Estimates from a network trained on simulations for known or invented materials (not calculations)

Calculations on amorphous Ga–Ge–S (29 at.% Ga, 7 at.% Ge and 64 at.% S) with ML-r²SCAN+rVV10 (remark: a learned potential made the glass) yield an elastic modulus (E) of 31.5 GPa.
Calculations on amorphous Ge87Zn13 oxide with ML-r²SCAN+rVV10 (remark: a learned potential made the glass) yield an elastic modulus (E) of 47.3 GPa.
With ML-r²SCAN+rVV10, we obtain for amorphous AlTeOx (Al:Te = 81:19) (remark: a learned potential made the glass) an elastic modulus (E) of 126 GPa.
Calculations on amorphous Ga4Se89S7 with ML-r²SCAN+rVV10 (remark: a learned potential made the glass) yield an elastic modulus (E) of 12.3 GPa.
With ML-r2SCAN, we obtain for amorphous Co–Hf–Zr (76 at.% Co, 15 at.% Hf and 9 at.% Zr) (remark: a learned potential made the glass; the modulus is about 15% above a fully relaxed glass's) an elastic modulus (E) of 137 GPa.
With ML-r²SCAN+rVV10, we obtain for amorphous In0.45Sn0.4Si0.15Ox (remark: a learned potential made the glass) an elastic modulus (E) of 108 GPa.
With ML-r²SCAN+rVV10, we obtain for amorphous Si25Ga5Se70 (remark: a learned potential made the glass) an elastic modulus (E) of 13.4 GPa.
Calculations on amorphous B–C–N (14 at.% B, 68 at.% C and 18 at.% N, 2.652 g/cc) with ML-r²SCAN+rVV10 (remark: a learned potential made the glass) yield an elastic modulus (E) of 380 GPa.
Calculations on amorphous Ge29Ni33Te38 with ML-r²SCAN+rVV10 (remark: a learned potential made the glass) yield an elastic modulus (E) of 40.1 GPa.
With ML-r²SCAN+rVV10, we obtain for amorphous Si65B35 oxynitride with 39% N (remark: a learned potential made the glass) an elastic modulus (E) of 103 GPa.
With ML-r²SCAN+rVV10, we obtain for amorphous Sb28Ge26Se39S7 (remark: a learned potential made the glass) an elastic modulus (E) of 26.0 GPa.
Calculations on amorphous Ta–Co–H (62 at.% Ta, 34 at.% Co and 4 at.% H, 1.824 g/cc) with ML-r²SCAN+rVV10 (remark: a learned potential made the glass) yield an elastic modulus (E) of 145 GPa.